Values estimated by a neural network for possibly hypothetical materials (not first-principles results):

With ML-HSE06 hybrid DFT, we obtain for amorphous As30Ge13Se57 (remark: a learned potential made the glass) a predicted gap without tail states of 2.2 eV. Calculations on glassy Ge–Ti–O–N (17.6 at.% Ge, 16.9 at.% Ti, 58.3 at.% O and 7.2 at.% N) with ML-HSE06 hybrid DFT (remark: a learned potential made the glass) yield a predicted gap with tail states of 3.6 eV. Calculations on amorphous Ti43Al37As20 oxide with ML-r2SCAN meta-GGA (remark: a learned potential made the glass) yield a predicted gap with tail states of 3.0 eV. With ML-HSE06 hybrid DFT, we obtain for amorphous Ge21Si8Se61Te10 (remark: a learned potential made the glass) a predicted gap without tail states of 2.2 eV.